Predictions of a model fitted to DFT for possibly hypothetical materials (not simulated directly)

| Compound | Space group | System | Functional | Remark | Result |
|---|---|---|---|---|---|
| Pd3In | P63/mmc | (10-10) surface | ML-r²SCAN | - | E$_{surf}$ 1.31 J/m^2 |
| a-Ga-Te-Si (36 at.% Te and 3 at.% Si, balance Ga) | - | - | ML-r2SCAN+rVV10 | a learned potential made the glass | Young's modulus of elasticity 48.4 GPa |
| orthorhombic HfSi (110) deposited on orthorhombic CaSnO$_3$ (001) | - | - | ML-r2SCAN+rVV10 with HSE06 band edges | this method failed a lab check | n-type Schottky barrier 0.38 eV |
| Sc$_2$WO$_6$(0 1 0) slab | Pbcn, orthorhombic | from the bulk band edges | ML-r2SCAN+U | - | IP 7.54 eV |
| chalcopyrite BeSnP$_2$ | - | $\mathrm{Sb_{Sn}}$ | an ML model of the study of a defect (r2SCAN, against HSE06's band edges) | further charges may be stable | ΔE$_f$ of the defect at midgap under optimal growth conditions for its formation 1.06 eV |
| a-Ni-N (34 at.% N, balance Ni) | - | - | ML-r²SCAN | a learned potential made the glass; the modulus is about 15% above a fully relaxed glass's | Young's modulus of elasticity 110 GPa |
| CsSnBi | C222$_1$, orthorhombic | - | ML-r²SCAN | - | estimated bandgap energy 1.22 eV |
| ZrNiRu | P$\bar{6}$2m, hexagonal | - | ML-r²SCAN | - | plasma frequency 3.23 eV |